A fitted model's guesses for materials that may not exist (not first-principles results).

Formula; Functional; Remark; ΔE_form [eV/atom]
non-crystalline AlSiBOxNy (Al:Si:B = 81:12:7, O:N = 50:50); ML-r2SCAN+rVV10; a learned potential made the glass; -2.16